Machine-learning estimates, not calculations

With estimated HSE06, we obtain for Sb on Ge's site next to interstitial Li in diamond-cubic Ge [Fd-3m] (remark: shallow levels aren't counted) a transition level above valence band (+2/0) of 0.64 eV.
With ML-predicted HSE06, we obtain for Mo(Ga)-Crᵢ in GaP (remark: shallow levels aren't counted) a transition level above valence band (+2/+1) of 0.42 eV.
Calculations on S(O)-Sc(Si) in alpha-quartz SiO₂ with surrogate HSE06 (remark: shallow levels aren't counted) yield a transition level above valence band (+2/+1) of 1.4 eV.
Calculations on N(O)-Cᵢ in fluorite CeO₂ with surrogate HSE06 (remark: shallow levels aren't counted) yield a transition level above valence band (+8/+7) of 0.8 eV.
With ML-HSE06, we obtain for Mg on Si's site next to interstitial Cl in Si2N2O [Cmc21] (remark: shallow levels aren't counted) a transition level above valence band (+2/+1) of 0.01 eV.
Calculations on Bi(Si)-Cl(C) in 4H-SiC with ML-predicted HSE06 (remark: shallow levels aren't counted) yield a transition level above valence band (+2/+1) of 2.17 eV.
Calculations on Al(Ga)-Coᵢ in GaN with ML-HSE06 (remark: shallow levels aren't counted) yield a transition level above valence band (+3/+2) of 0.08 eV.
With ML-predicted HSE06, we obtain for C(Al)-S(O) in corundum (Al₂O₃) (remark: shallow levels aren't counted) a transition level above valence band (0/-1) of 5.07 eV.
Calculations on Br on Te's site next to interstitial K in zinc-blende CdTe [F-43m] with ML-HSE06 (remark: shallow levels aren't counted) yield a transition level above valence band (+2/0) of 1.42 eV.
Calculations on C on O's site next to interstitial Co in cubic Y2O3 [Ia-3] with ML-estimated HSE06 (remark: shallow levels aren't counted) yield a transition level above valence band (+3/+2) of 2.57 eV.
Calculations on Sc(Al)-W(Al) in AlAs with estimated HSE06 (remark: shallow levels aren't counted) yield a transition level above valence band (+2/+1) of 0.59 eV.
Calculations on In(Zn)-Ti(Zn) in ZnSe with ML-HSE06 (remark: shallow levels aren't counted) yield a transition level above valence band (+3/+2) of 0.62 eV.
Calculations on P(In)-Cᵢ in InP with estimated HSE06 (remark: shallow levels aren't counted) yield a transition level above valence band (+2/+1) of 0.47 eV.
With estimated HSE06, we obtain for C(O)-Ni(Hf) in monoclinic HfO₂ (remark: shallow levels aren't counted) a transition level above valence band (+2/+1) of 3.24 eV.
With ML-HSE06, we obtain for B on Ga's site next to Fe on In's site in InGaZnO4 [P2/m] (an ordered alloy) (remark: shallow levels aren't counted) a transition level above valence band (+1/0) of 0.43 eV.
Calculations on P(N)-Ti(Al) in AlN with ML-predicted HSE06 (remark: shallow levels aren't counted) yield a transition level above valence band (+2/+1) of 0.22 eV.
Calculations on Nb(La)-S(O) in rhombohedral LaAlO₃ with ML-estimated HSE06 (remark: shallow levels aren't counted) yield a transition level above valence band (+6/+4) of 0.82 eV.
With ML-estimated HSE06, we obtain for Mg(Ga)-Mo(Ga) in beta-Ga₂O₃ [C2/m, monoclinic] (remark: shallow levels aren't counted) a transition level above valence band (+2/+1) of 1.73 eV.
With estimated HSE06, we obtain for F on O's site next to interstitial C in monoclinic ZrO2 [P21/c] (remark: shallow levels aren't counted) a transition level above valence band (+5/+2) of 2.59 eV.
Calculations on Ge(Sr)-Re(Sr) in tetragonal SrTiO₃ with ML-predicted HSE06 (remark: shallow levels aren't counted) yield a transition level above valence band (+6/+5) of 1.14 eV.
Calculations on Li on Sn's site next to Li on Sn's site in α-SnO [P4/nmm] with estimated HSE06 (remark: shallow levels aren't counted) yield a transition level above valence band (-1/-2) of 0.24 eV.
Calculations on S(O)-Y(Ge) in alpha-quartz GeO₂ [P3₁21, trigonal] with ML-HSE06 (remark: shallow levels aren't counted) yield a transition level above valence band (+1/0) of 2.47 eV.
Calculations on Cu(Ga)-P(Ga) in GaAs with ML-predicted HSE06 (remark: shallow levels aren't counted) yield a transition level above valence band (+1/0) of 0.06 eV.
Calculations on Be(Hf)-W(Hf) in ordered Hf₀.₅Zr₀.₅O₂ [Pc, monoclinic] (chemically ordered alloy) with ML-predicted HSE06 (remark: shallow levels aren't counted) yield a transition level above valence band (-3/-5) of 5.22 eV.
Calculations on Sb(Si)-Coᵢ in Si with ML-estimated HSE06 (remark: shallow levels aren't counted) yield a transition level above valence band (+2/+1) of 0.74 eV.